ML estimates for known or invented materials (not simulated directly).

amorphous Si0.9Lu0.1O1.95 on monolayer MoS2 by ML-r²SCAN with hybrid band edges (remark: a learned potential made the glass; this method failed a lab check) => CBO (Si<sub>0.9</sub>Lu<sub>0.1</sub>O<sub>1.95</sub> relative to MoS<sub>2</sub>) 2.95 eV
Ru<sub>12</sub>V<sub>2</sub>Tl<sub>8</sub>Sc<sub>2</sub>O<sub>45</sub> (R3) by ML-r²SCAN+rVV10 => bulk modulus 132 GPa
FeH<sub>2</sub>F<sub>4</sub> (Fddd) by ML-r²SCAN+U => predicted band-gap energy 3.86 eV
GeAs<sub>2</sub>O<sub>7</sub> (P2<sub>1</sub>/c) by ML-r²SCAN+rVV10 => m<sub>h</sub>* 8.3 m₀
BaSbLaTe<sub>3</sub> (R3) by ML-r²SCAN+rVV10 => m<sub>h</sub>* 1.27 m₀
Ag<sub>5</sub>Ni<sub>2</sub>Zn<sub>15</sub> (P3m1) by ML-r2SCAN => shear modulus of elasticity 34.1 GPa
Ga<sub>2</sub>RaO<sub>4</sub> (Pnma), neutral vacant O site (Va<sub>O</sub>), under oxygen-rich conditions by ML-r2SCAN => ΔE<sub>f</sub> 4.69 eV
Cu<sub>4</sub>H<sub>11</sub>C<sub>15</sub>Br<sub>2</sub>N<sub>13</sub> (C2), (100)-oriented surface, from the bulk band edges by ML-HSE06 => ionisation energy 5.66 eV
barium diselenide (C2/c), N-for-Se substitution (N<sub>Se</sub>) by ML-r²SCAN+rVV10 with HSE06 band edges (remark: further charges may be stable) => trap level E<sub>t</sub> − E<sub>v</sub> (+/0) 0.60 eV
MgSiRhZn (F-43m) by ML-r2SCAN => bulk modulus 134 GPa
InRbCs<sub>2</sub>O<sub>3</sub> (C2/m) by ML-r²SCAN+rVV10 => predicted band-gap energy 2.65 eV
junction between silver tantalate and La<sub>0.5</sub>Bi<sub>0.5</sub>In<sub>0.5</sub>Lu<sub>0.5</sub>O<sub>3</sub> on a (001) SrTiO<sub>3</sub> substrate by an ML model of a dielectric-dependent hybrid + SOC (remark: this method failed a lab check) => valence band offset of AgTaO<sub>3</sub> with respect to La<sub>0.5</sub>Bi<sub>0.5</sub>In<sub>0.5</sub>Lu<sub>0.5</sub>O<sub>3</sub> -0.32 eV